Estimated by a model fitted to DFT

ML-predicted r2SCAN+rVV10 predicts that rhombohedral KPrO2(0001) deposited on cubic ZnS(111)B has an ideal work of separation (W_sep) of 0.84 J/m^2.
ML-predicted r2SCAN+rVV10 predicts that fluorite-type NiSi2(111) deposited on X1-La2SiO5(010) (remark: this method failed a lab check: work of separation) has an ideal work of separation (W_sep) of 1.16 J/m^2.
ML-predicted r2SCAN+rVV10 gives body-centered tetragonal In(101) deposited on orthorhombic Pd3Te2(021) an ideal work of separation (W_sep) of 1.84 J/m^2.
ML-predicted r2SCAN+rVV10 predicts that Os(0001) on AlF3(01−12) (remark: this method failed a lab check: a work of adhesion's change between two substrates) has a separation work of 0.46 J/m^2.
ML-predicted r2SCAN+rVV10 predicts that fcc Cu(100) deposited on rock-salt ThSe(100) has an ideal work of separation (W_sep) of 1.72 J/m^2.
ML-predicted r2SCAN+rVV10 gives I4/mmm Hf3Te2(001) on R-3m PdCoO2(0001) an ideal work of separation (W_sep) of 2.21 J/m^2.
ML-predicted r2SCAN+rVV10 predicts that cubic RuAl(100) deposited on anti-bixbyite Mg3P2(100) (remark: this method failed a lab check: work of separation) has an ideal work of separation (W_sep) of 3.52 J/m^2.
ML-predicted r2SCAN+rVV10 predicts that tetragonal Hf2Ge(112) deposited on oP10-CrB4(001) has an ideal work of separation (W_sep) of 4.53 J/m^2.
ML-predicted r2SCAN+rVV10 predicts that Nb(110) on NaF(110) (remark: this method failed a lab check: a work of adhesion's change between two substrates) has a separation work of 0.9 J/m^2.
ML-predicted r2SCAN+rVV10 gives orthorhombic NiGe(101) deposited on hexagonal Sc5Ge3(0001) an ideal work of separation (W_sep) of 3.04 J/m^2.
ML-predicted r2SCAN+rVV10 gives C2/m Al2O3(100) on I4/mmm SnF4(001) an ideal work of separation (W_sep) of 0.24 J/m^2.
ML-predicted r2SCAN+rVV10 gives hexagonal Nb2AlC(0001) deposited on trigonal IrGe4(10-10) an ideal work of separation (W_sep) of 3.99 J/m^2.
ML-predicted r2SCAN+rVV10 gives monoclinic Pt3Si(10-1) deposited on α-Pa(101) an ideal work of separation (W_sep) of 5 J/m^2.
ML-predicted r2SCAN+rVV10 predicts that cubic YbHg(111) deposited on cubic LaP(100) (remark: this method failed a lab check: work of separation) has an ideal work of separation (W_sep) of 1.32 J/m^2.
ML-predicted r2SCAN+rVV10 predicts that bcc Mo(110) deposited on orthorhombic Ag2BaSnS4(001) (remark: this method failed a lab check: work of separation) has an ideal work of separation (W_sep) of 2.54 J/m^2.
ML-predicted r2SCAN+rVV10 gives rhombohedral NaYS2(0001) deposited on trigonal Nd2O2S(0001) an ideal work of separation (W_sep) of 0.6 J/m^2.
ML-predicted r2SCAN+rVV10 predicts that MAX-phase Ti2GaN(10-10) deposited on tetragonal CuInSe2(101) (remark: this method failed a lab check: work of separation) has an ideal work of separation (W_sep) of 1.21 J/m^2.
ML-predicted r2SCAN+rVV10 predicts that tetragonal MnGa(001) deposited on monoclinic Gd3BiO3(100) (remark: this method failed a lab check: work of separation) has an ideal work of separation (W_sep) of 2.22 J/m^2.
ML-predicted r2SCAN+rVV10 predicts that cubic Th3P4(110) deposited on rhombohedral Ba2BiSbO6(11-20) has an ideal work of separation (W_sep) of 1.94 J/m^2.
ML-predicted r2SCAN+rVV10 predicts that hexagonal La(0001) deposited on bcc K(111) has an ideal work of separation (W_sep) of 0.58 J/m^2.
ML-predicted r2SCAN+rVV10 predicts that rhombohedral TlBiS2(0001) deposited on hexagonal PbI2(0001) [4H polytype] has an ideal work of separation (W_sep) of 0.2 J/m^2.
ML-predicted r2SCAN+rVV10 predicts that hexagonal WSe2(0001) deposited on cubic AlAs(110) has an ideal work of separation (W_sep) of 0.25 J/m^2.
ML-predicted r2SCAN+rVV10 predicts that orthorhombic Y3Ge4(001) deposited on tetragonal FePt(100) has an ideal work of separation (W_sep) of 3.6 J/m^2.
ML-predicted r2SCAN+rVV10 predicts that P4/mmm MnAl(001) on C2/c Cu6Sn5(001) has an ideal work of separation (W_sep) of 2.69 J/m^2.